Machine-learning estimates, not calculations

ML-predicted r2SCAN+rVV10 run on cubic BaMoO₃(110) on top of cubic ZrO₂(110) (remark: this method failed a lab check: work of separation) finished: ideal work of separation = 1.96 J/m2
ML-predicted r2SCAN+rVV10 run on hexagonal Ru(101̄0) on top of rhombohedral TlSbTe₂(0001) (remark: this method failed a lab check: work of separation) finished: ideal work of separation = 1.33 J/m2
ML-predicted r2SCAN+rVV10 run on orthorhombic IrGe(001) on top of monoclinic Nb₆C₅(111̄) finished: ideal work of separation = 3.47 J/m2
ML-predicted r2SCAN+rVV10 run on hexagonal MgB₂(101̄0) on top of cubic CsAu(110) (remark: this method failed a lab check: work of separation) finished: ideal work of separation = 1.24 J/m2
ML-predicted r2SCAN+rVV10 run on tetragonal Ta₂Se(001) on top of rhombohedral NaInS₂(101̄4) (remark: this method failed a lab check: work of separation) finished: ideal work of separation = 0.38 J/m2
ML-predicted r2SCAN+rVV10 run on bcc W(111) on top of tetragonal ZrAl₃(001) finished: ideal work of separation = 4.09 J/m2
ML-predicted r2SCAN+rVV10 run on tetragonal ZnGeAs₂(100) on top of tetragonal SmSF(001) finished: ideal work of separation = 0.75 J/m2
ML-predicted r2SCAN+rVV10 run on cubic NiAl(110) on top of monoclinic Ni₃Sn₄(201̄) finished: ideal work of separation = 2.43 J/m2
ML-predicted r2SCAN+rVV10 run on rhombohedral Pt₂Te₃(0001) on top of CsCl-type HoHg(111) finished: ideal work of separation = 1.86 J/m2
ML-predicted r2SCAN+rVV10 run on P-6m2 WC(10-10) on Pm-3n W(110) finished: ideal work of separation = 5.63 J/m2
ML-predicted r2SCAN+rVV10 run on 4H SiC(10-10) on Pnnm FeAs2(010) finished: ideal work of separation = 2.42 J/m2
ML-predicted r2SCAN+rVV10 run on tetragonal Pd₄S(110) on top of cubic AlP(100) (remark: this method failed a lab check: work of separation) finished: ideal work of separation = 2.85 J/m2
ML-predicted r2SCAN+rVV10 run on hexagonal Zn(0001) on top of cubic MgPd(111) finished: ideal work of separation = 2.6 J/m2
ML-predicted r2SCAN+rVV10 run on orthorhombic Si₂CN₄(100) on top of half-Heusler LiAlGe(110) finished: ideal work of separation = 1.27 J/m2
ML-predicted r2SCAN+rVV10 run on hexagonal NbB₂(101̄1) on top of tetragonal ZrO₂(100) (remark: this method failed a lab check: work of separation) finished: ideal work of separation = 1.52 J/m2
ML-predicted r2SCAN+rVV10 run on MAX-phase Ti₂AlN(101̄0) on top of fcc Cu(110) finished: ideal work of separation = 2.11 J/m2
ML-predicted r2SCAN+rVV10 run on bcc Nb(111) on top of tetragonal Sn(100) finished: ideal work of separation = 3.03 J/m2
ML-predicted r2SCAN+rVV10 run on rock-salt TbTe(100) on top of cubic Mg₂Ge(110) (remark: this method failed a lab check: work of separation) finished: ideal work of separation = 0.94 J/m2
ML-predicted r2SCAN+rVV10 run on tetragonal TiAl₃(001) on top of tetragonal FePd(101) finished: ideal work of separation = 3.73 J/m2
ML-predicted r2SCAN+rVV10 run on orthorhombic PdSe₂(001) on top of cubic CdS(100) finished: ideal work of separation = 0.49 J/m2
ML-predicted r2SCAN+rVV10 run on orthorhombic Pd₃Te₂(110) on top of cubic HfRu(111) finished: ideal work of separation = 3.54 J/m2
ML-predicted r2SCAN+rVV10 run on tetragonal Ti₂N(111) on top of orthorhombic V₆Si₅(110) finished: ideal work of separation = 3.91 J/m2
ML-predicted r2SCAN+rVV10 run on Pm-3m YMg(100) on P4/nmm SnO(001) (remark: this method failed a lab check: work of separation) finished: ideal work of separation = 1.03 J/m2
ML-predicted r2SCAN+rVV10 run on I-4 Ni3P(110) on P4/mmm TiAl(110) finished: ideal work of separation = 3.46 J/m2